Properties predicted by machine learning for materials that may not exist

With ML-r2SCAN and r2SCAN+rVV10, we obtain for tetragonal Cs2MgSi4Te8 (space group I-42m) a highest polar LO phonon frequency of 430 cm-1. With ML-r2SCAN and r2SCAN+rVV10, we obtain for tetragonal Ba2VSe4 (space group P42/n) a highest polar LO phonon frequency of 365 cm-1. Calculations on monoclinic Ti3Cr2Fe6SiO20 (space group Cm) with ML-r2SCAN+rVV10 and r2SCAN yield a highest polar LO phonon frequency of 889 cm-1. With ML-r2SCAN+U and HSE06, we obtain for tetragonal SrB2Sc2O7 (space group I4/mmm) a highest polar LO phonon frequency of 1367 cm-1. With ML-r2SCAN and PBEsol+U, we obtain for tetragonal Ag2Sr2CoO2Se2 (space group I4/mmm) a highest polar LO phonon frequency of 501 cm-1. Calculations on monoclinic TbLaO4 (space group P2/c) with ML-r²SCAN yield a highest polar LO phonon frequency of 779 cm-1. With ML-r2SCAN+rVV10 and r2SCAN, we obtain for ScAsSe3S (space group P-1) a highest polar LO phonon frequency of 391 cm-1. With ML-r²SCAN, we obtain for monoclinic BaZn(NbO4)F (space group Cc) a highest polar LO phonon frequency of 874 cm-1. With ML-r2SCAN+rVV10 and PBEsol+U, we obtain for orthorhombic Cs2Pt3PaTe6 (space group Fmmm) a highest polar LO phonon frequency of 184 cm-1. Calculations on orthorhombic Mn2HfSeO8 (space group Cmmm) with ML-r2SCAN+U and HSE06 yield a highest polar LO phonon frequency of 817 cm-1. Calculations on orthorhombic RbNa2NpO5 (space group Immm) with ML-r²SCAN yield a highest polar LO phonon frequency of 765 cm-1. Calculations on monoclinic AlCrTi2O7 (space group P2/c) with ML-r2SCAN+U and HSE06 yield a highest polar LO phonon frequency of 891 cm-1. With ML-r²SCAN, we obtain for orthorhombic BaMg2As2 (space group Pnma) a highest polar LO phonon frequency of 319 cm-1. Calculations on HgBe2S3 (space group Cc) with ML-r2SCAN and r2SCAN+rVV10 yield a highest polar LO phonon frequency of 615 cm-1. With ML-r2SCAN+U and HSE06, we obtain for monoclinic BeZnSi2O6 (space group C2/c) a highest polar LO phonon frequency of 1210 cm-1. Calculations on cubic Ac3Bi5O12 (space group I-43m) with ML-r²SCAN yield a highest polar LO phonon frequency of 620 cm-1. Calculations on cubic SmPtSb (space group F-43m) with ML-r2SCAN+rVV10 and r2SCAN yield a highest polar LO phonon frequency of 161 cm-1. With ML-r2SCAN+U and HSE06, we obtain for SmCrO4 (space group I4122) a highest polar LO phonon frequency of 942 cm-1. Calculations on SrTi(PO4)2 (space group C2/m) with ML-r²SCAN yield a highest polar LO phonon frequency of 1231 cm-1. Calculations on Sc2In4O9 (space group P-3c1) with ML-r²SCAN yield a highest polar LO phonon frequency of 670 cm-1. Calculations on orthorhombic SrLi2SiSe4 (space group I222) with ML-r2SCAN and r2SCAN+rVV10 yield a highest polar LO phonon frequency of 461 cm-1. With ML-r2SCAN and r2SCAN+rVV10, we obtain for tetragonal TlBa4Sb3O (space group I4/mcm) a highest polar LO phonon frequency of 323 cm-1. With ML-r2SCAN and r2SCAN+rVV10, we obtain for FeCd2Se3 (space group Imm2) a highest polar LO phonon frequency of 241 cm-1. With ML-r²SCAN, we obtain for triclinic Nb4VP2Ir2O11 (space group P1) a highest polar LO phonon frequency of 821 cm-1.